These calculated values have been blurred a little, so none is exact.

For the Li-Li pair ($\mathrm{Li_{Ga}}$–$\mathrm{Li_{Ga}}$) in wurtzite GaN (remark: Li_Ga–Li_Ga(-4) may not be converged), the energy of the lowest-lying structure found with net charge -4 and pair distance 4.5 Å, referenced to the closest pair expected from approximate r2SCAN is -1.04 eV.
With exchange and correlation described by approximate r2SCAN, the energy of the lowest-lying structure found with net charge +3 and pair distance 4.98 Å, referenced to the closest pair for the vacancy-Zr pair ($\mathrm{Vac_{O}}$–$\mathrm{Zr_{In}}$) in bixbyite In$_{2}$O$_{3}$ is about -0.84 eV.
Next is the Sc-P pair ($\mathrm{Sc_{Si}}$–$\mathrm{P_{C}}$) in 4H-SiC, where approximate r2SCAN puts the energy of the lowest-lying structure found with net charge 0 and pair distance 3.61 Å, referenced to the closest pair at about 0.17 eV.
Using approximate r2SCAN, we find that the energy of the lowest-lying structure found with net charge +3 and pair distance 4.28 Å, referenced to the closest pair for the vacancy-Hf pair ($\mathrm{Vac_{O}}$–$\mathrm{Hf_{In}}$) in cubic In$_{2}$O$_{3}$ is about -0.56 eV.
The energy of the lowest-lying structure found with net charge -1 and pair distance 4.34 Å, referenced to the closest pair for an oxygen–indium divacancy ($\mathrm{Vac_{O}}$–$\mathrm{Vac_{In}}$) in bixbyite In$_{2}$O$_{3}$ (Ia-3), according to approximate r2SCAN, is 1.45 eV.
Method: approximate r2SCAN; property: energy of the lowest-lying structure found with net charge 0 and pair distance 4.54 Å, referenced to the closest pair; structure: As on N's site next to In on Ga's site in wurtzite GaN (P63mc); value: -0.50 eV.
Approximate r2SCAN predicts the energy of the lowest-lying structure found with net charge +3 and pair distance 4.33 Å, referenced to the closest pair for the vacancy-Ge pair ($\mathrm{Vac_{O}}$–$\mathrm{Ge_{Al}}$) in corundum (Al$_{2}$O$_{3}$) (remark: Ge_Al–v_O can rearrange into a lower defect) to be about -0.39 eV.
In the case of the N-C pair ($\mathrm{N_{O}}$–$\mathrm{C_{O}}$) in monoclinic ZrO$_{2}$ (remark: a level of C_O–N_O may be missing), the energy of the lowest-lying structure found with net charge -3 and pair distance 3.66 Å, referenced to the closest pair from approximate r2SCAN is about -0.2 eV.
Approximate r2SCAN | the Sn-In pair ($\mathrm{Sn_{Si}}$–$\mathrm{In_{Si}}$) in Si-I | energy of the lowest-lying structure found with net charge -1 and pair distance 3.85 Å, referenced to the closest pair | about 0.01 eV
Note on a P-vacancy complex ($\mathrm{Vac_{Si}}$–$\mathrm{P_{Si}}$) in diamond cubic Si: energy of the lowest-lying structure found with net charge +1 and pair distance 5.45 Å, referenced to the closest pair with approximate r2SCAN is 0.9 eV.
Method: approximate r2SCAN; property: energy of the lowest-lying structure found with net charge -1 and pair distance 4.92 Å, referenced to the closest pair; structure: the Sn-N pair ($\mathrm{Sn_{Hf}}$–$\mathrm{N_{O}}$) in baddeleyite-type HfO$_{2}$; value: about 0.69 eV.
For a system consisting of the Sn-C pair ($\mathrm{Sn_{Ge}}$–$\mathrm{C_{Ge}}$) in Ge-I, the approximate r2SCAN energy of the lowest-lying structure found with net charge 0 and pair distance 4.01 Å, referenced to the closest pair is 0.3 eV.
